Surrogate-model predictions

P42/mnm MgF2(100) on R-3m Tl2O(0001) | surrogate r²SCAN+rVV10 | work of separation per unit area: 0.24 J m⁻²
TaSi2(0001)/Ba2NF(0001) | surrogate r²SCAN+rVV10 (remark: this method failed a lab check: work of separation) | work of separation per unit area: 1.46 J m⁻²
α-W(110)/InGaP2(112) [zincblende (110)] | surrogate r²SCAN+rVV10 (remark: this method failed a lab check: work of separation) | work of separation per unit area: 3.06 J m⁻²
NbPd3(001)/CuAu3(110) | surrogate r²SCAN+rVV10 | work of separation per unit area: 3.71 J m⁻²
Cmcm InI(010) on Fm-3m ZrO2(110) | surrogate r²SCAN+rVV10 | work of separation per unit area: 0.67 J m⁻²
BaNb4O6(001)/Fe3Al(100) | surrogate r²SCAN+rVV10 | work of separation per unit area: 2.98 J m⁻²
Im-3m Na(110) on R-3c LaCuO3(01-12) | surrogate r²SCAN+rVV10 | work of separation per unit area: 2.99 J m⁻²
film of Pd(111) on TiC(110) | surrogate r²SCAN+rVV10 (remark: this method has passed no lab check, and failed one on pairs that react) | interface separation energy: 4.36 J m⁻²